Cs2MgGeO4 (I-4), (100) surface / ML-DFT (r2SCAN) / IP 4.86 eV